- GaN–Mg0.25Cd0.125Zn0.625O heterointerface, strained to GaN (0001): ML-HSE06 + SOC (remark: this method failed a lab check) valence band offset (GaN relative to Mg0.25Cd0.125Zn0.625O) 0.1 eV
- GaAsSb (Sb fraction 0.4375)–GaAs heterointerface, strained to GaAs (110): ML-HSE06 + SOC (remark: this method failed a lab check) valence band offset (GaAs0.5625Sb0.4375 relative to GaAs) 0.6 eV
- GaAsSb (Sb fraction 0.5)–InAlSb (In fraction 0.125) heterointerface, strained to InP (001): ML-HSE06 + SOC (remark: this method failed a lab check) valence band offset (GaAs0.5Sb0.5 relative to In0.125Al0.875Sb) -0.1 eV
- In0.1875Al0.625Ga0.1875As/GaAs on Zn0.3125Cd0.6875Se(001): ML-HSE06 + SOC (remark: this method failed a lab check) valence band offset (In0.1875Al0.625Ga0.1875As relative to GaAs) -0.4 eV
- In0.375Al0.625As0.1875Sb0.8125–InAlSb (In fraction 0.0625) heterointerface, strained to InP (110): ML-HSE06 + SOC (remark: this method failed a lab check) valence band offset (In0.375Al0.625As0.1875Sb0.8125 relative to In0.0625Al0.9375Sb) 0.1 eV
- MgS0.3125Se0.6875/Cd0.6875Mg0.3125S0.875Se0.125 on InP(110): ML-HSE06 + SOC (remark: this method failed a lab check) valence band offset (MgS0.3125Se0.6875 relative to Cd0.6875Mg0.3125S0.875Se0.125) -0.2 eV
- In0.0625Al0.5Ga0.4375As0.875P0.125–Al0.4375Ga0.5625As0.8125P0.1875 heterointerface, strained to GaAs (001): ML-HSE06 + SOC (remark: this method failed a lab check) valence band offset (In0.0625Al0.5Ga0.4375As0.875P0.125 relative to Al0.4375Ga0.5625As0.8125P0.1875) 0.0 eV
- InPSb (Sb fraction 0.5)–HgCdSe (Hg fraction 0.0625) heterointerface, strained to ZnTe (001): ML-HSE06 + SOC (remark: this method failed a lab check) valence band offset (InP0.5Sb0.5 relative to Hg0.0625Cd0.9375Se) 1.0 eV
- GaAsSb (Sb fraction 0.8125)–InGaP (In fraction 0.5) heterointerface, strained to GaAs (001): ML-HSE06 + SOC (remark: this method failed a lab check) valence band offset (GaAs0.1875Sb0.8125 relative to In0.5Ga0.5P) 1.4 eV
- GaAsSb (Sb fraction 0.3125)–AlGaP (Al fraction 0.9375) heterointerface, strained to GaP (110): ML-HSE06 + SOC (remark: this method failed a lab check) valence band offset (GaAs0.6875Sb0.3125 relative to Al0.9375Ga0.0625P) 1.8 eV
- InAlAs (In fraction 0.25)–AlGaAs (Al fraction 0.5625) heterointerface, strained to Al0.25Ga0.75P (001): ML-HSE06 + SOC (remark: this method failed a lab check) valence band offset (In0.25Al0.75As relative to Al0.5625Ga0.4375As) 0.0 eV
- AlGaAs (Al fraction 0.4375)–In0.0625Ga0.9375As0.625Sb0.375 heterointerface, strained to InP (001): ML-HSE06 + SOC (remark: this method failed a lab check) valence band offset (Al0.4375Ga0.5625As relative to In0.0625Ga0.9375As0.625Sb0.375) -0.4 eV
- In0.75Ga0.25As0.6875P0.3125–InAlAs (In fraction 0.3125) heterointerface, strained to In0.875Al0.125As (001): ML-HSE06 + SOC (remark: this method failed a lab check) valence band offset (In0.75Ga0.25As0.6875P0.3125 relative to In0.3125Al0.6875As) 0.1 eV
- ZnCdTe (Zn fraction 0.1875)–ZnCdTe (Zn fraction 0.3125) heterointerface, strained to Zn0.125Cd0.875Te (001): ML-HSE06 + SOC (remark: this method failed a lab check) valence band offset (Zn0.1875Cd0.8125Te relative to Zn0.3125Cd0.6875Te) 0.0 eV
- In0.5625Al0.1875Ga0.25As/Zn0.1875Cd0.8125S on ZnSe(110): ML-HSE06 + SOC (remark: this method failed a lab check) valence band offset (In0.5625Al0.1875Ga0.25As relative to Zn0.1875Cd0.8125S) 1.5 eV
- Al0.9375Ga0.0625As0.75P0.25/Hg0.375Zn0.625S on GaAs(110): ML-HSE06 + SOC (remark: this method failed a lab check) valence band offset (Al0.9375Ga0.0625As0.75P0.25 relative to Hg0.375Zn0.625S) 0.6 eV